crystal & symmetry & system & functional & remark & result \\
\hline
Sb$_{12}$As$_{8}$Se$_{9}$S$_{6}$ & P2$_{1}$/c & Ni at an interstitial site (Ni$_\text{i}$) & an ML model of the study of a defect (r²SCAN+rVV10, against HSE06's band edges) & further charges may be stable & defect's formation energy in mid-gap, under the growth that favours it 1.08 eV \\
Ti$_{4}$Cu$_{8}$In$_{3}$Hf & Pm-3m & - & ML-r2SCAN meta-GGA & - & bulk modulus 137 GPa \\
Sc5TaSi6SeS & P-6m2 & - & ML-DFT (PBEsol) & - & shear modulus 76 GPa \\
ZrAl$_{12}$Ge$_{3}$O$_{26}$(110) surface & I23 & from the bulk band edges & ML-HSE06 hybrid DFT & - & ionization potential 8.80 eV \\